Machine-learning estimates, not calculations

Compound	Symmetry	Case	Method	Binding energy (positive if they attract) (Fermi level at the host's own trapped hole's level) [eV]
monoclinic ZrO2	P21/c	first-neighbour pair formed by W substituting for Zr and La occupying one Zr site	ML-HSE06	0.08